None of the values below was calculated or measured; each is a machine-learned estimate of what the named method would yield. Some random noise has been added.

Our estimated HSE06 estimate of the total association energy (energy released when the vacancy and all dopants come together, all species neutral) for a dopant-vacancy complex of composition Ga2SeV in diamond-cubic Ge is 3.4 eV.
Estimated HSE06 binding energy of the added interstitial for a monovacancy with two Be substituted in its first shell in Si-I after capturing the vanadium interstitial (remark: all defects neutral): 2.01 eV.
The estimated HSE06 value of the interstitial binding energy (relative to the existing neutral cluster and a distant neutral interstitial, positive if bound) for the defect in Si made by adding one Mn atom in an interstitial position to the vacancy-centred As4V cluster is about 1.84 eV.
The estimated HSE06 interstitial trapping energy for an extra Al atom between lattice sites held at a single Bi2V defect in diamond cubic silicon (#227) (remark: all defects neutral) is about 3.9 eV.
Estimated association energy (positive means attraction) for neutral defects for Ba on Si's site next to Ba on Si's site in diamond cubic Si (Fd-3m) (estimated HSE06): about 2.30 eV.
The estimated HSE06 data give the binding energy (positive if they attract) (between neutral defects) for a Cu–Ag defect pair (Cuᵢ–Ag_Si) in diamond cubic Si as 1.5 eV.
Method: estimated HSE06; property: incremental binding energy (separate cluster and interstitial minus the combined complex, all neutral); structure: interstitial Cr trapped by the vacancy-dopant cluster In2V in diamond cubic Si (Fd-3m); value: 1.86 eV.
Question: For the (Zr(Si) + As(Si)) complex in silicon, what is the binding energy (positive if they attract) (between neutral defects) in estimated HSE06? Answer: 1.0 eV.
In the case of the complex formed when one Zr atom in an interstitial position joins a vacancy decorated with one P on adjacent substitutional sites in diamond cubic silicon, the incremental binding energy (separate cluster and interstitial minus the combined complex, all neutral) from estimated HSE06 is 3.4 eV.
Estimated cumulative binding energy for a complex of one vacancy and three Mg and one N on adjoining lattice sites in Si (remark: all defects neutral) (estimated HSE06): 6.5 eV.
Within estimated HSE06, the incremental interstitial binding energy for the defect in Ge made by adding the Hf_i defect to a vacancy with four Sb on neighbouring lattice sites (remark: all defects neutral) comes to about 1.4 eV.
